Estimated by a model fitted to DFT

Compound  Method  Remark  Work of separation [J/m²]
monoclinic Nb$_{2}$Se(001)/hexagonal Tc(0001) junction  ML-predicted r2SCAN+rVV10  -  2.43
cubic ScPd$_{3}$(100)/hexagonal Ru(10$\bar{1}$0) junction  ML-predicted r2SCAN+rVV10  -  4.42
R-3m Y2C(0001) on I41/amd NbBO4(100)  ML-predicted r2SCAN+rVV10  this method failed a lab check: work of separation  3.12
fluorite-type NiSi$_{2}$(110)/tetragonal WO$_{3}$(001) junction  ML-predicted r2SCAN+rVV10  this method failed a lab check: work of separation  1.01
hexagonal SrAg$_{5}$(0001)/β-Mn-type Mo$_{3}$Al$_{2}$C(100) junction  ML-predicted r2SCAN+rVV10  -  2.4
I4/mcm CoSn2(101) on P6/mmm LaGa2(10-11)  ML-predicted r2SCAN+rVV10  -  1.68
orthorhombic IrSi(010)/L21 Co$_{2}$FeAl(110) junction  ML-predicted r2SCAN+rVV10  -  3.94
hexagonal YB$_{2}$(11$\bar{2}$0)/orthorhombic ScGe$_{2}$(010) junction  ML-predicted r2SCAN+rVV10  -  2.76
Pm-3m ZrRu(110) on P63/mmc InGaO3(10-12)  ML-predicted r2SCAN+rVV10  this method failed a lab check: work of separation  3.34
monoclinic Ti$_{8}$Se$_{3}$(001)/monoclinic Cu$_{2}$GeSe$_{3}$(010) junction  ML-predicted r2SCAN+rVV10  this method failed a lab check: work of separation  2.4
trigonal MgI$_{2}$(0001)/tetragonal CuGaTe$_{2}$(110) junction  ML-predicted r2SCAN+rVV10  -  0.15
P-3m1 TiTe2(0001) on Pm-3m YPd3(111)  ML-predicted r2SCAN+rVV10  -  1.48